Machine-learning estimates, not calculations

| Compound | Theory | Work of separation [J/m²] |
|---|---|---|
| Sc5Si3(10-10) on Ti2GaN(0001) | ML-estimated r2SCAN+rVV10 | 3.91 |